Estimated by a model fitted to DFT

| formula | functional | remark | work of separation [J/m²] |
|---|---|---|---|
| BaO (100) (Fm-3m) with a SrNbO3 (101) (Pnma) overlayer | ML-estimated r2SCAN+rVV10 | this method failed a lab check: work of separation | 2.73 |
| HoTl (111) (Pm-3m) with a TbHg (110) (Pm-3m) overlayer | ML-estimated r2SCAN+rVV10 | - | 2.08 |
| I4/mmm NbPd3(101) on R-3m RbLaSe2(10-14) | ML-estimated r2SCAN+rVV10 | this method failed a lab check: work of separation | 1.66 |
| Hf2Ge (101) (I4/mcm) with a Ti3SiC2 (0001) (P6_3/mmc) overlayer | ML-estimated r2SCAN+rVV10 | - | 3.62 |
| Cs2S3 (110) (Cmc2_1) with a ZrTe2 (0001) (P-3m1) overlayer | ML-estimated r2SCAN+rVV10 | this method failed a lab check: work of separation | 0.26 |
| In4Te3 (010) (Pnnm) with a BN (110) (F-43m) overlayer | ML-estimated r2SCAN+rVV10 | - | 0.29 |
| BN (0001) (P6_3/mmc) with a Zr2Ni (110) (I4/mcm) overlayer | ML-estimated r2SCAN+rVV10 | this method failed a lab check: work of separation | 0.67 |
| Ru(0001) on Ta-ended Ta2AlC(0001) (211 MAX structure) | ML-estimated r2SCAN+rVV10 | this method has passed no lab check, and failed one on pairs that react | 5.97 |